Estimates, from a fitted model

For each compound: ML-estimated modulus of compression [gigapascals]; ML-estimated formation energy [eV/atom]; ML-estimated coefficient of linear thermal expansion [10⁻⁶/K]
CrSeBr = 19.3 -0.86 18.2
Eu2SiO5 = 122 -3.44 7.5
calcium ytterbium antimonide (Ca2YbSb2) = 42.9 -1.20 15.4
cobalt rhenium oxide (CoReO4) = 187 -1.57 7.7
Ga12O [R-3m] = 61 -0.21 17.6
Yb7Ba6Al3Pt4O29 = 136 -2.86 9.1
Cu2FeSi = 159 -0.12 14.4
F = 4.01 -0.22 44.1